- Ti2BeCdMo2C3 (P-3m1, no. 164): ML-r2SCAN atomisation energy per atom 5.87 eV atom⁻¹
- Na2TiCrFe2Re6 (Fm-3m, no. 225): ML-r2SCAN atomisation energy per atom 5.36 eV atom⁻¹
- ordered SrMg0.5Zn0.5S2 (I-42m, no. 121): ML-r2SCAN atomisation energy per atom 4.08 eV atom⁻¹
- PdPt2P6 (Pnnm): ML-r2SCAN atomisation energy per atom 4.64 eV atom⁻¹
- HfAu8Zn2 (C2/m): ML-r2SCAN atomisation energy per atom 3.57 eV atom⁻¹
- Y8Ti4In7Ru2Au3 (P-62m, no. 189): ML-r2SCAN atomisation energy per atom 4.43 eV atom⁻¹
- Ti7Ni3Ge8 (Pca21): ML-r2SCAN atomisation energy per atom 4.92 eV atom⁻¹
- Ba2Pd9Ti16 (Immm, no. 71): ML-r2SCAN atomisation energy per atom 4.78 eV atom⁻¹
- CdTeO3 (Pnma): ML-r2SCAN+rVV10 atomisation energy per atom 3.71 eV atom⁻¹
- Ta2NTi4Br10 (P-1): ML-r2SCAN+rVV10 atomisation energy per atom 4.61 eV atom⁻¹
- germanium tetrabromide (P42/m, no. 84): ML-r2SCAN+rVV10 atomisation energy per atom 2.65 eV atom⁻¹
- Ba2SrMg2Sn2 (Immm): ML-r2SCAN atomisation energy per atom 2.79 eV atom⁻¹
- Sc2ZnS4 (P-31c): ML-r2SCAN atomisation energy per atom 4.84 eV atom⁻¹
- Rh3Zn2As (Cmmm, no. 65): ML-r2SCAN atomisation energy per atom 4.15 eV atom⁻¹
- La2ZnBi4 (P-4m2): ML-r2SCAN+rVV10 atomisation energy per atom 3.67 eV atom⁻¹
- TiNiFe4 (P-3m1): ML-r2SCAN atomisation energy per atom 4.77 eV atom⁻¹